Learned estimates of DFT results

## cubic ZnGa2O4 (111)/cubic AlAs (110) heterojunction
ML-r2SCAN+rVV10 with HSE06 band edges results
conduction offset (film less substrate): -0.27 eV

## Sr5Tm8Zn4O21 in I4/m
ML-r²SCAN results
vibrational free energy (1000 K): -274 meV/atom

## KP in P212121, at 300 K
ML-r²SCAN results
heat capacity weighted anharmonic linewidth percent of frequency: 3.13

## Li2PbTiO4 in Pmn2_1
ML-r2SCAN+U+rVV10 results
magnetic moment: 0.000 μB per atom

## YAl3C3 in P6_3/mmc
ML-r2SCAN + SOC results
conduction spin splitting: 0.0 meV

## V2O5 (vanadium pentoxide) in Pmmn, N_{O} center, Δμ at the growth limit of lowest defect ΔH_f
ML-r2SCAN+rVV10 with HSE06 band edges results
remark: further charges may be stable
formation energy with Fermi level at valence band top (charge +2): 0.15 eV

## LiEuS2 in R-3m
ML-r²SCAN results
reflectance (550 nm): 12.6 %

## K6Br5Cl in C2/m
ML-r2SCAN + SOC results
valence spin splitting coefficient α: 0.0000 eV Å